Crystal  Method  Remark  Effective work of adhesion min(W_sep, 2γ_metal) [J m-2]
Sn (100) coating on FeB-type TiB (101)  ML-r2SCAN+rVV10  this method failed a lab check  1.2
Cr (110) coating on CrB-type YSi (010)  ML-r2SCAN+rVV10  this method failed a lab check  2.5
Fe (110) coating on O-terminated delafossite-type PtCoO2 (0001)  ML-r2SCAN+rVV10  this method failed a lab check  4.2
Rh(111) on Na2O(110) (antifluorite structure)  ML-r2SCAN+rVV10  this method failed a lab check  1.2
Zn (0001) coating on anti-CdI2-type Nb2C (01−12)  ML-r2SCAN+rVV10  this method failed a lab check  1.2
Zn (0001) coating on matlockite-type LaOBr (001)  ML-r2SCAN+rVV10  this method failed a lab check  0.28
Ir(111) on Si3N4(0001) (β-silicon nitride structure)  ML-r2SCAN+rVV10  this method failed a lab check  2.2
Tl (0001) coating on fluorite-type CaF2 (111)  ML-r2SCAN+rVV10  this method failed a lab check  0.29
Li (110) coating on spinel-type MgGa2O4 (001)  ML-r2SCAN+rVV10  this method failed a lab check  1.0
Ag (001) coating on W5Si3-type W5Si3 (101)  ML-r2SCAN+rVV10  this method failed a lab check  2.5
Mo(110) on Pt2Si(101) (ThH2 structure)  ML-r2SCAN+rVV10  this method failed a lab check  3.9
Pt3Sn (111) coating on orthorhombic perovskite-type LaInO3 (100)  ML-r2SCAN+rVV10  this method failed a lab check  1.4
Sr (111) coating on β-YF3-type YF3 (111)  ML-r2SCAN+rVV10  this method failed a lab check  0.6
Bi (0001) coating on MnP-type PdSi (111)  ML-r2SCAN+rVV10  this method failed a lab check  0.6
W (110) coating on lithiophosphate-type Li3PO4 (110)  ML-r2SCAN+rVV10  this method failed a lab check  0.7
Bi (0001) coating on Sn-terminated orthorhombic perovskite-type CaSnO3 (010)  ML-r2SCAN+rVV10  this method failed a lab check  0.5
Pb (111) coating on sinoite-type Si2N2O (110)  ML-r2SCAN+rVV10  this method failed a lab check  0.9
CuZn(110) on LaB6(111) (calcium hexaboride structure)  ML-r2SCAN+rVV10  this method failed a lab check  1.6
Ag (001) coating on β-NaFeO2-type LiGaO2 (010)  ML-r2SCAN+rVV10  this method failed a lab check  0.9
Ru (0001) coating on WSi-terminated W5Si3-type W5Si3 (110)  ML-r2SCAN+rVV10  this method failed a lab check  5
CuZn (110) coating on orthorhombic perovskite-type LaScO3 (001)  ML-r2SCAN+rVV10  this method failed a lab check  1.1
Sr (111) coating on TiSi-terminated Mn5Si3-type Ti5Si3 (0001)  ML-r2SCAN+rVV10  this method failed a lab check  0.9
Pt (111) coating on B-terminated aluminium diboride-type ScB2 (0001)  ML-r2SCAN+rVV10  this method failed a lab check  4.2
Sr(001) on Si-ended Mo3Si(110) (A15 structure)  ML-r2SCAN+rVV10  this method failed a lab check  0.8
Pt (001) coating on MnP-type NiSi (111)  ML-r2SCAN+rVV10  this method failed a lab check  4.5
CuZn(110) on CdF2(110) (fluorite structure)  ML-r2SCAN+rVV10  this method failed a lab check  1.0
Os (0001) coating on anti-CdI2-type Ta2C (01−12)  ML-r2SCAN+rVV10  this method failed a lab check  4.3
Mo (110) coating on TaN (11−20) (ε-TaN type)  ML-r2SCAN+rVV10  this method failed a lab check  3.6
CuZn (110) coating on spinel-type ZnAl2O4 (001)  ML-r2SCAN+rVV10  this method failed a lab check  0.7
Ni (111) coating on rock salt-type NbC (001)  ML-r2SCAN+rVV10  this method failed a lab check  3.3
CuAu (101) coating on Sr-terminated orthorhombic perovskite-type SrSnO3 (010)  ML-r2SCAN+rVV10  this method failed a lab check  0.8
Au(111) on Bi2O3(010) (bismite structure)  ML-r2SCAN+rVV10  this method failed a lab check  0.6